Surrogate-model predictions

With ML-estimated r²SCAN+rVV10, we obtain for a film of cubic YPt₃(100) on monoclinic HfTe₃(001) a work of interfacial separation of 1.71 J/m^2.
Calculations on the CuAu(101)/AlN(112̄0) (wurtzite type) interface with ML-estimated r²SCAN+rVV10 (remark: this method failed its lab check) yield a work of separation (WoS) of 1.75 J/m^2.